Estimates, from a fitted model

# ML-estimated band-gap energy [eV]; ML-estimated temperature of fusion [K]
cubic MgO6N2 (space group Pa-3, no. 205) = 4.70 690
Y0.8FeBi1.2O4 = 1.65 1500
CdW2Au2S6 = 1.43 1200
hexagonal Y3NaSe7Ge (space group P6_3, no. 173) = 2.10 1400
cubic Zn0.94Mo0.06S (space group F-43m, no. 216) = 3.15 1800
Cs2SnBr2.91Cl3.09 = 3.55 770
tetragonal Cs2CuF1.1Br2.9 (space group I4/mmm, no. 139) = 1.97 710
KCl0.99F0.01 = 8.41 1000